## monoclinic Na₂TiCr₂Se₂S₄ in C2, No. 5
ML-r2SCAN meta-GGA results
gap to the next-higher conduction band in the same spin channel: 0.0 eV

## triclinic BaV₈O₁₆ in P1̄, No. 2
ML-r2SCAN+U results
gap to the next-higher conduction band in the same spin channel: 0.0 eV

## triclinic C₆H₁₆Br₆N₄O₄Re in P1̄, No. 2
ML-r2SCAN+rVV10 results
gap to the next-higher conduction band in the same spin channel: 0.0 eV

## CoCr3P6Te2O24 in P1
ML-r2SCAN+U results
gap to the next-higher conduction band in the same spin channel: 0.2 eV